Neural-network predictions for possibly hypothetical materials.

formula & theory & remark & static dielectric constant \\
\hline
amorphous Nb$_{0.43}$Si$_{0.39}$Mg$_{0.18}$O$_{0.4}$N$_{1.09}$ & ML-r²SCAN & a learned potential made the glass & 17.9 \\
amorphous Ga$_{62}$Ge$_{29}$Si$_{6}$S$_{3}$ (at.%) & ML-r²SCAN & a learned potential made the glass & 21.2 \\
amorphous In74Hf21La5 oxide & ML-r²SCAN & a learned potential made the glass & 17.6 \\
amorphous Hf$_{0.87}$Y$_{0.13}$O$_{1.74}$N$_{0.13}$ & ML-r²SCAN & a learned potential made the glass & 20.0 \\
amorphous HfO$_{0.41}$N$_{1.06}$ & ML-r²SCAN & a learned potential made the glass & 26.2 \\
amorphous Ca55Ta38Si7 oxide & ML-r²SCAN & a learned potential made the glass & 14.4 \\
amorphous HfO$_{2}$–Ga$_{2}$O$_{3}$ (73.4 mol% HfO$_{2}$, 26.6 mol% Ga$_{2}$O$_{3}$) & ML-r²SCAN & a learned potential made the glass & 15.8 \\
amorphous Ta$_{2}$O$_{5}$–Li$_{2}$O (81 mol% Ta$_{2}$O$_{5}$, 19 mol% Li$_{2}$O) & ML-r²SCAN & a learned potential made the glass & 18.4 \\